| crystal | symmetry | system | theory | remark | result |
|---|---|---|---|---|---|
| Mn7IrO16 | Cmmm | - | ML-r²SCAN+U | - | density of states at the Fermi level 0.135 per eV per atom |
| C₁₁H₁₁BrO₂ | P-1 | - | ML-r²SCAN+rVV10 shifted to the HSE06 gap | - | direct absorption coefficient at 589 nm 0.0 per μm |
| YTeGa₅ | P4/mmm | - | ML-r2SCAN | - | C12 27 GPa |
| W₂RhKO₈ | P-3m1 | interstitial O | ML-r²SCAN with HSE06 band edges | further charges may be stable | trap depth Ec − Et (0/-) 1.65 eV |
| AlRh₂ | Pnma | - | ML-r2SCAN | - | C12 172 GPa |
| rhodium(001)–niobium carbide (001) interface | - | - | ML-r²SCAN+rVV10 | this method failed a lab check | adhesion energy Wad (capped at twice the metal's surface energy) 3.97 J m⁻² |
| GaAg₉S₆ | P2₁3 | - | ML-r²SCAN shifted to the HSE06 gap | - | n at 589 nm 3.08 |
| Sc₂TlCs₃S₆ | Fmmm | - | ML-r²SCAN+rVV10 | - | energy difference between the first and second conduction bands 0.81 eV |